Crystal, Symmetry, Theory, Result
La6Pd13Sn4, Im-3m, ML-DFT-r2SCAN, longitudinal wave speed c_L 3.96 km s⁻¹
CeMnNb4, P4/nbm, ML-DFT-r2SCAN, "mean ε2 over 800–2500 nm (interband only, no Drude term) 60.7"